Formula  Space group  System  Method  E$_{vac}$ − E$_{VBM}$ [eV]
FRbS$_{2}$Zr  P2$_{1}$/m, no. 11  (12-1) surface plane, from the bulk band edges  ML-hybrid DFT (HSE06)  6.12
AgCa$_{2}$CuF$_{8}$  P-1, no. 2  (-211) surface plane, from the bulk band edges  ML-hybrid DFT (HSE06)  8.58
barite-type BaO$_{4}$Se  -  (001) surface plane, from the bulk band edges  ML-DFT (r2SCAN)  7.80
O$_{3}$SrZr  Pm-3m, no. 221  (211) surface plane, from the bulk band edges  ML-hybrid DFT (HSE06)  6.42
Y3IrO6  P-1  (010) surface, from the bulk band edges  ML-DFT (r2SCAN)  3.76
Bi$_{2}$O$_{12}$PbSi$_{3}$Th  P2$_{1}$3, no. 198  (110) surface plane, from the bulk band edges  ML-DFT (r2SCAN)  6.70
BaF$_{6}$Na$_{2}$Ni  P2$_{1}$/c, no. 14  (010) surface plane, from the bulk band edges  ML-hybrid DFT (HSE06)  7.75
Ba3PdIrO6  C2/c  (11-1) surface, from the bulk band edges  ML-DFT (r2SCAN)  2.23